Calculated results with some random noise added

ZrSiO4 (I41/amd), F on O's site next to a vacancy of Zr by approximate DFT-HSE06 (remark: the host may rearrange around F_O–v_Zr(+1)) → (+1/-1) defect level below the bottom of the conduction band 4.9 eV
magnesium oxide (MgO), complex formed by interstitial H and an O vacancy by approximate DFT-HSE06 (remark: the atom fills the vacancy; at or just beyond a band edge in HSE06) → (+1/-1) defect level above the top of the valence band 6.28 eV
monoclinic ZrO2 (P21/c), Mg on Zr's site next to Y on Zr's site by approximate DFT-HSE06 (remark: the host may rearrange around Mg_Zr–Y_Zr(+1); the host may rearrange around Mg_Zr(+1)) → binding energy (energy released on pairing) for Mg_Zr⁺¹ + Y_Zr⁰ -> (Mg_Zr-Y_Zr)⁺¹ 1.28 eV
HfZrO4 (Pc), F on O's site next to Sc on Hf's site, an ordered alloy by approximate DFT-HSE06 → binding energy (energy released on pairing) for F_O⁰ + Sc_Hf⁻¹ -> (F_O-Sc_Hf)⁻¹ 0.45 eV
tungsten (W), vacancy-assisted diffusion of substitutional Ti on W sites by approximate DFT-r2SCAN → ΔEm for 3D migration 2.2 eV
theta-Al2O3 (C2/m), vacancy of Al next to a vacancy of O by approximate DFT-HSE06 → binding energy (energy released on pairing) for V_Al⁻² + V_O⁺² -> (V_Al-V_O)⁰ 4.01 eV
silicon (Si), complex formed by interstitial H and Sb on a lattice site by approximate DFT-HSE06 → binding energy (energy released on pairing) for Fermi energy at the valence band edge -0.31 eV
gallium nitride (GaN), complex formed by C incorporated on the Ga sublattice and Al incorporated on the Ga sublattice by approximate DFT-HSE06 (remark: at or just beyond a band edge in HSE06) → (+1/0) defect level above the top of the valence band 3.26 eV
monoclinic hafnium oxide (P21/c), complex formed by Mg incorporated on the Hf sublattice and Al incorporated on the Hf sublattice by approximate DFT-HSE06 (remark: the host may rearrange around Al_Hf–Mg_Hf(-1)) → (-1/-3) defect level below the bottom of the conduction band 3.67 eV
monoclinic gallium oxide (Ga2O3) (C2/m), Be diffusing interstitially, β-phase, 2+ charge state by approximate DFT-HSE06 → energy barrier for migration along [0 1 0] 0.82 eV
diamond (carbon), complex formed by O on a lattice site and N on a lattice site by approximate DFT-HSE06 → binding energy (energy released on pairing) for N_C⁰ + O_C⁻¹ -> (N_C-O_C)⁻¹ 4.07 eV
h-boron nitride, complex formed by a N vacancy and O incorporated on the N sublattice by approximate DFT-HSE06 (remark: O_N–v_N can rearrange into a lower defect) → binding energy (energy released on pairing) for O_N⁺¹ + V_N⁺¹ -> (O_N-V_N)⁺² -1.2 eV
hexagonal lanthanum oxide (P-3m1), complex formed by interstitial O and Al incorporated on the La sublattice by approximate DFT-HSE06 → binding energy (energy released on pairing) for Al_La⁰ + O_i⁻² -> (Al_La-O_i)⁻² 0.85 eV
germanium (Ge), complex formed by interstitial Li and a vacancy by approximate DFT-HSE06 (remark: the atom fills the vacancy) → (0/-1) defect level below the bottom of the conduction band 0.89 eV
HfSiO4 (I41/amd), F migration by the vacancy mechanism, zircon-type, on O's site, paired with a vacancy of O, charge +1 by approximate DFT-r2SCAN → ΔEm for 3D migration 4.48 eV
4H-SiC (P63mc), Ga on Si's site next to Mg on Si's site by approximate DFT-HSE06 → binding energy (energy released on pairing) for Fermi energy at the valence band edge 0.24 eV
orthorhombic disilicon dinitride oxide (Si2N2O) (Cmc21), complex formed by a N vacancy and C incorporated on the N sublattice by approximate DFT-HSE06 (remark: C_N–v_N(0) can rearrange into a lower defect; C_N–v_N can rearrange into a lower defect; v_N(0) can rearrange into a lower defect; v_N can rearrange into a lower defect) → binding energy (energy released on pairing) for neutral pair from neutral constituents 1.6 eV
rhodium (Rh), vacancy-assisted diffusion of substitutional Au on Rh sites by approximate DFT-r2SCAN → ΔEm for 3D migration 2 eV
aluminum nitride (AlN), complex formed by Y incorporated on the Al sublattice and Ca incorporated on the Al sublattice by approximate DFT-HSE06 → (0/-1) defect level above the top of the valence band 0.87 eV
tetragonal germanium dioxide, complex formed by interstitial H and an O vacancy by approximate DFT-HSE06 → binding energy (energy released on pairing) for V_O⁺² + H_i⁺¹ -> (V_O-H_i)⁺³ -0.71 eV
SiO2 (P3221), F migration by the interstitial mechanism, α-quartz, charge -1 by approximate DFT-r2SCAN → energy barrier for migration along [0 0 1] 0.72 eV
2H-tungsten diselenide, complex formed by P incorporated on the Se sublattice and N incorporated on the Se sublattice by approximate DFT-HSE06 (remark: N_Se–P_Se(-2) has its parts in two layers) → binding energy (energy released on pairing) for N_Se⁻¹ + P_Se⁻¹ -> (N_Se-P_Se)⁻² -0.16 eV
indium phosphide (InP), complex formed by Mg incorporated on the In sublattice and C incorporated on the P sublattice by approximate DFT-HSE06 (remark: the host may rearrange around C_P–Mg_In(+2)) → (+2/-1) defect level above the top of the valence band 0.35 eV
gallium arsenide (GaAs), complex formed by interstitial Li and a Ga antisite on the As site by approximate DFT-HSE06 → binding energy (energy released on pairing) for Ga_As⁰ + Li_i⁺¹ -> (Ga_As-Li_i)⁺¹ -0.11 eV
hexagonal tantalum nitride (TaN) (P-6m2), C diffusing interstitially, WC-type by approximate DFT-r2SCAN → ΔEm for 3D migration 2.77 eV
monoclinic IGZO (InGaZnO4) (P2/m), complex formed by a Ga vacancy and W incorporated on the In sublattice, long-range-ordered alloy by approximate DFT-HSE06 (remark: W_In–v_Ga can rearrange into a lower defect) → (+2/+1) defect level above the top of the valence band 0.69 eV
BeO (P63mc), Mg migration by the vacancy mechanism, wurtzite, on Be's site, paired with a vacancy of Be, charge -2 by approximate DFT-r2SCAN → migration energy for two-dimensional diffusion in the (0 0 1) plane 1.94 eV
cubic Y2O3 (Ia-3), Si on Y's site next to a vacancy of O by approximate DFT-HSE06 → binding energy (energy released on pairing) for Si_Y⁺¹ + V_O⁺² -> (Si_Y-V_O)⁺³ 0.83 eV
hexagonal silicon nitride (Si3N4) (P63/m), Zr diffusing interstitially, β-phase, 2+ charge state, unpaired electrons: 2 by approximate DFT-r2SCAN → energy barrier for migration along [0 0 1] 0.7 eV
gallium phosphide (GaP), Cr diffusing interstitially, 1+ charge state, unpaired electrons: 5 by approximate DFT-r2SCAN → ΔEm for 3D migration 0.73 eV
sphalerite (zinc sulfide), complex formed by Cl incorporated on the S sublattice and Al incorporated on the Zn sublattice by approximate DFT-HSE06 (remark: Al_Zn–Cl_S(+2) is lower with its parts further apart; the host may rearrange around Al_Zn–Cl_S(0)) → (+2/0) defect level below the bottom of the conduction band 0.83 eV
ruthenium (Ru), F diffusing interstitially by approximate DFT-r2SCAN → energy barrier for migration along [0 0 1] 0.5 eV